These calculated values have been blurred a little, so none is exact

Formula & Space group & System & Functional & Remark & Result \\
\hline
alpha-Al2O3 & R-3c & Ge on Al's site next to Y on Al's site & approximate HSE06 & - & binding energy E$_b$ (Ge$_{\mathrm{Al}}^{-}$ + Y$_{\mathrm{Al}}^{0}$ ⇌ (Ge$_{\mathrm{Al}}$–Y$_{\mathrm{Al}}$)$^{-}$, energy cost of separating the pair) 0.27 eV \\
4H-SiC & - & vacancy-P pair (V$_{\mathrm{Si}}$–P$_{\mathrm{C}}$) & approximate HSE06 & P_C–v_Si can rearrange into a lower defect; v_Si(-4) may not be converged; v_Si can rearrange into a lower defect & binding energy E$_b$ (P$_{\mathrm{C}}^{+}$ + V$_{\mathrm{Si}}^{4-}$ ⇌ (P$_{\mathrm{C}}$–V$_{\mathrm{Si}}$)$^{3-}$, energy cost of separating the pair) 3.55 eV \\